{"compound": "KV3Si6O17", "space_group": "C2/m", "method": "ML-r²SCAN+U and HSE06", "intensity of the strongest IR band [km/mol]": 3418}
{"compound": "Y2CdPtO6", "space_group": "P2_1/c", "method": "ML-DFT (r2SCAN)", "intensity of the strongest IR band [km/mol]": 1019}
{"compound": "CdCoP4O12", "space_group": "Pmna", "method": "ML-r²SCAN+U and HSE06", "intensity of the strongest IR band [km/mol]": 2158}
{"compound": "Ba3In4Ga4P6O6", "space_group": "P-3", "method": "ML-DFT (r2SCAN)", "intensity of the strongest IR band [km/mol]": 4137}
{"compound": "CeHf3O8", "space_group": "P-1", "method": "ML-DFT (r2SCAN)", "intensity of the strongest IR band [km/mol]": 2131}
{"compound": "Ca5Ti2N6", "space_group": "C2/c", "method": "ML-DFT (r2SCAN)", "intensity of the strongest IR band [km/mol]": 2682}
{"compound": "TlDyS2", "space_group": "R-3m", "method": "ML-r²SCAN+rVV10 and r²SCAN", "intensity of the strongest IR band [km/mol]": 1289}
{"compound": "CaZrN2", "space_group": "I4_1/amd", "method": "ML-DFT (r2SCAN)", "intensity of the strongest IR band [km/mol]": 3967}
{"compound": "YNbO3", "space_group": "Pnma", "method": "ML-PBEsol+U", "intensity of the strongest IR band [km/mol]": 824}
{"compound": "FeSn2Te2F2", "space_group": "P-4m2", "method": "ML-DFT (r2SCAN)", "intensity of the strongest IR band [km/mol]": 1353}
{"compound": "RuTlCrF6", "space_group": "C2", "method": "ML-r²SCAN+U and HSE06", "intensity of the strongest IR band [km/mol]": 705}
{"compound": "Ta3Cu2As3O13", "space_group": "R3", "method": "ML-r²SCAN+U and HSE06", "intensity of the strongest IR band [km/mol]": 4734}
{"compound": "K2SnBr6", "space_group": "P4/mnc", "method": "ML-r²SCAN+rVV10 and r²SCAN", "intensity of the strongest IR band [km/mol]": 241}
{"compound": "Ra2GdNpO6", "space_group": "Fm-3m", "method": "ML-DFT (r2SCAN)", "intensity of the strongest IR band [km/mol]": 4221}
{"compound": "Ca3(BH4)3(BO3)", "space_group": "Cmc21", "method": "ML-r²SCAN+U and HSE06", "intensity of the strongest IR band [km/mol]": 1285}
{"compound": "SrLa2H8", "space_group": "Immm", "method": "ML-DFT (r2SCAN)", "intensity of the strongest IR band [km/mol]": 6449}
{"compound": "H29C28N4", "space_group": "Pbam", "method": "ML-r²SCAN+rVV10 and r²SCAN", "intensity of the strongest IR band [km/mol]": 1565}
{"compound": "Ba2TaN3", "space_group": "C2/c", "method": "ML-DFT (r2SCAN)", "intensity of the strongest IR band [km/mol]": 1809}
{"compound": "Mn2VO4", "space_group": "I4_1/amd", "method": "ML-PBEsol+U", "intensity of the strongest IR band [km/mol]": 2089}
{"compound": "Sr2TeAs6Se10", "space_group": "Pm", "method": "ML-r²SCAN+rVV10 and r²SCAN", "intensity of the strongest IR band [km/mol]": 1338}
{"compound": "half-Heusler TiFeTe", "method": "ML-DFT (r2SCAN)", "intensity of the strongest IR band [km/mol]": 3335}
{"compound": "Ca3ZnO4", "space_group": "R-3m", "method": "ML-DFT (r2SCAN)", "intensity of the strongest IR band [km/mol]": 2064}
{"compound": "Y4Cu4O4Se3S", "space_group": "P4mm", "method": "ML-DFT (r2SCAN)", "intensity of the strongest IR band [km/mol]": 4038}
{"compound": "SrCoSi3CO11", "space_group": "Immm", "method": "ML-r²SCAN+U and HSE06", "intensity of the strongest IR band [km/mol]": 3490}
{"compound": "SrGa5Te2Se2S3", "space_group": "P4/mnc", "method": "ML-r²SCAN+rVV10 and r²SCAN", "intensity of the strongest IR band [km/mol]": 759}
{"compound": "BaSr3Cr4S4O2F4", "space_group": "P2_1/c", "method": "ML-r²SCAN+U and HSE06", "intensity of the strongest IR band [km/mol]": 1038}
{"compound": "Hf5Ti3Ge2O20", "space_group": "P-3m1", "method": "ML-r²SCAN+U and HSE06", "intensity of the strongest IR band [km/mol]": 8144}
{"compound": "SrTiPt3O9", "space_group": "P-6c2", "method": "ML-DFT (r2SCAN)", "intensity of the strongest IR band [km/mol]": 4944}
{"compound": "Zn3SiO5", "space_group": "Cc", "method": "ML-DFT (r2SCAN)", "intensity of the strongest IR band [km/mol]": 679}
{"compound": "Y2V2Si3O12", "space_group": "I4_1/acd", "method": "ML-r²SCAN+U and HSE06", "intensity of the strongest IR band [km/mol]": 3020}
{"compound": "TiCaO4", "space_group": "C2/m", "method": "ML-PBEsol+U", "intensity of the strongest IR band [km/mol]": 1281}
{"compound": "NiVTcO7", "space_group": "R-3", "method": "ML-r²SCAN+U and HSE06", "intensity of the strongest IR band [km/mol]": 3697}